Estimates from a network trained on simulations for possibly hypothetical materials.

Calculations on CaAu2Br8 in I422 with ML-r²SCAN yield an electron polaron binding energy Ep of 21 meV. With ML-r²SCAN, we obtain for dysprosium cobaltate (DyCoO3) in P-1 an electron polaron binding energy Ep of 152 meV. Calculations on BaTi3Cu2Pb3O11 in P-62c with ML-r²SCAN yield an electron polaron binding energy Ep of 145 meV. With ML-r²SCAN+rVV10 and r²SCAN, we obtain for dineodymium tritelluride (Nd2Te3) in Cc an electron polaron binding energy Ep of 14 meV. With ML-r²SCAN, we obtain for Cs2Li2IrO4 in P-1 an electron polaron binding energy Ep of 212 meV. Calculations on SrCaCdAsP in Cmc21 with ML-r²SCAN yield an electron polaron binding energy Ep of 20 meV. With ML-r²SCAN+rVV10 and r²SCAN, we obtain for Rb2Gd2TeS3 in P3m1 an electron polaron binding energy Ep of 52 meV. Calculations on Ba2SrLa6O12 in R-3c with ML-r²SCAN yield an electron polaron binding energy Ep of 199 meV. With ML-r²SCAN+rVV10 and r²SCAN, we obtain for KAsSe2 in Cc an electron polaron binding energy Ep of 32 meV. Calculations on La2Mg7SnP8 in I-42d with ML-r²SCAN+rVV10 and r²SCAN yield an electron polaron binding energy Ep of 30 meV. With ML-r²SCAN, we obtain for SrZn(SO4)2 in R-3 an electron polaron binding energy Ep of 161 meV. Calculations on KBaNaSiSe4 in Pm with ML-r²SCAN yield an electron polaron binding energy Ep of 56 meV.